A fitted model's guesses for real and hypothetical materials:

* InₓAl₁₋ₓP (x = 0.6875)/ZnSe₁₋ₓTeₓ (x = 0.625) heterostructure, (001) orientation, at the in-plane lattice constant of InP: ML-HSE06 + SOC (remark: this method failed a lab check) valence band step from the second layer to the first layer -0.3 eV
* Bi₄Ge₃O₁₂(100) [I4̄3d] with a TiC(100) [Fm3̄m] overlayer: ML-r2SCAN+rVV10 (remark: this method failed a lab check) work of separation 1.1 J m⁻²
* inverse spinel magnesium gallate (space group P4₁22), (110) facet: ML-r²SCAN ionization potential (IP) 6.4 eV
* AlInGe₂Se₆ (space group F4̄3c): ML-r2SCAN and r2SCAN+rVV10 low-frequency dielectric constant 10
* PbHg2O2 (space group R-3m), (11-20) surface, from the bulk band edges: ML-r²SCAN ionization potential (IP) 4.8 eV
* amorphous ZnSiO3 on GaN: ML-r2SCAN with hybrid band edges (remark: a learned potential made the glass; this method failed a lab check) electron injection barrier 1.9 eV
* LaIn₂ (space group P6/mmm), (0001) facet: ML-r²SCAN surface energy σ 1.0 J m⁻²
* ZnIn8 (space group I4/mmm), (001) surface: ML-r²SCAN work function φ 4.0 eV
* Pt(111) bonded to Li₂SiO₃(100): ML-r2SCAN+rVV10 with HSE06 band edges n-type Schottky barrier 4.5 eV
* Pb₃Zr deposited on ZrO₂, with 2 interfacial O atoms per nm²: ML-r²SCAN (remark: a learned potential made the glass; this method failed a lab check) Φ_m,eff 3.9 eV
* Zn(0001)/1L ZrS₃: ML-r2SCAN+rVV10 with HSE06 band edges (remark: this method failed a lab check) n-type Schottky barrier 0.1 eV
* amorphous P88C5N7 at 2.096 g/cm³: ML-r2SCAN+rVV10 (remark: a learned potential made the glass) E_form 0.2 eV per atom
* a-SiO₂/(Eu,Ho)O_x/a-HfO₂ (Eu:Ho = 50:50 in the interlayer): ML-r²SCAN (remark: a learned potential made the glass; this method failed a lab check; the HfO2 is largely crystalline) ΔV_T -0.39 V
* Au₂Ga/AlGaN₂(0001̄): ML-r2SCAN with HSE06 band edges (remark: this method failed a lab check) n-type Schottky barrier 2.2 eV
* Si₄B₃P₂Rh₆ (space group Cm): ML-rev-vdW-DF2 estimated bandgap 0.0 eV
* PtSe (space group P4₂/mmc), bromine incorporated on the selenium sublattice: ML-r2SCAN with HSE06 band edges (remark: further charges may be stable) (+/0) donor level above the valence band 1.2 eV